Crystal  Space group  Case  Functional  Remark  Result
Tm (10-11) deposited on Cd2GeAs4 (100), lattice match 2  -  -  ML-r2SCAN+rVV10 with HSE06 band edges  this method failed a lab check; 4f levels left out  electron Schottky barrier 0.30 eV
tetragonal ZnRb2Te(113) surface  P4/mmm  -  ML-r²SCAN  -  specific surface energy 0.20 J/m2
orthorhombic Pd8Sn9Al9Y11Ca11(100) surface  Pmm2  -  ML-RPBE  -  ΔE_O (RPBE) -2.41 eV
amorphous Si60Zn35Al5 oxide  -  -  ML-r2SCAN with HSE06's shift  a learned potential made the glass; this method failed a lab check  estimated Tauc optical gap 4.56 eV
orthorhombic ScLi5S4  Pmmn  -  ML-r2SCAN and r2SCAN+rVV10  -  static relative permittivity 7.7
SrTiO3  Pm-3m  Sr migration by the interstitial mechanism, charge: 2, path: the easiest  ML-r2SCAN on a learned potential's paths  -  migration barrier E_m 1.20 eV
Hf4InCoS9  R-3m  (0001) surface  ML-RPBE  -  ΔE_C (RPBE) 4.33 eV
tetragonal Hg2BBi5(112) surface  P42/nmc  -  ML-r2SCAN+rVV10  -  specific surface energy 0.40 J/m2
SiGe (Ge fraction 0.4375)/SiGe (Ge fraction 0.65625) heterostructure, (110) orientation, at the in-plane lattice constant of Ge  -  -  ML-HSE06 + spin-orbit coupling  this method failed a lab check  valence-band edge of Si0.5625Ge0.4375 above that of Si0.34375Ge0.65625 -0.12 eV
Si3Ge (110) [diamond structure (100)] covered by Mg2GeO4 (110), lattice match 2  -  -  ML-r2SCAN+rVV10 with HSE06 band edges  -  valence-band edge of Mg2GeO4 above that of Si3Ge -3.53 eV
monoclinic ordered Ba1.25Ca3.75O2  C2/c  -  ML-r²SCAN  -  bulk resistivity at room temperature 49 μΩ-cm
rhombohedral Hf3Rh2B4(0001) surface  R-3m  -  ML-PBEsol  -  specific surface energy 1.56 J/m2